Output of a DFT surrogate for possibly hypothetical materials (not first-principles results)

[ML-r2SCAN+rVV10] CuPd(110) on K-ended KMgF3(001) (cubic perovskite structure) (remark: this method failed a lab check): work of separation = 0.39 J/m²
[ML-HSE06, on the structure from r2SCAN+rVV10] RuOF₂ in Pca2₁: electronic permittivity in HSE06 = 6.83
[ML-DFT-r2SCAN] Hf₃Zr₂Pt₃ in P3̄m1: predicted band gap = 0.00 eV
[ML-DFT-PBEsol] Fe₈Ga in I4/mmm: phonon-limited resistivity at 300 K = 17.6 μΩ cm
[ML-DFT-r2SCAN] SrB₄Se₇ in Pmn2₁: electronic permittivity = 6.84
[ML-HSE06 with spin-orbit coupling where it matters, averaged at 300 K, over all directions] FrSc₅Te₈ in C2/m: mean hole mass in HSE06 = 0.33 mₑ
[ML-DFT-r2SCAN] melt-quenched amorphous silicon scandium oxynitride (Sc/(Si+Sc) = 0.19, N/(N+O) = 0.29) (remark: a learned potential made the glass): formation energy = -2.43 eV/atom
[ML-r2SCAN with HSE06's shift] melt-quenched amorphous Ba₀.₆₇La₀.₂₂B₀.₁₁O₁.₁₆ (remark: a learned potential made the glass; this method failed a lab check): predicted Tauc gap = 4.00 eV
[ML-r2SCAN+rVV10] melt-quenched amorphous Si₀.₃₃Al₀.₂₂B₀.₂₃Y₀.₂₂O₁.₆₆ (remark: a learned potential made the glass): density = 3.14 g/cm³
[ML-DFT-r2SCAN] Ca6Al5Pd in Cmmm: bulk modulus = 42.2 GPa
[ML-DFT-r2SCAN] LiBaO in P4/nmm: predicted band gap = 0.00 eV
[ML-DFT-r2SCAN] Rh impurity in Cu at T = 500 K: free energy of segregation to grain boundaries = -0.13 eV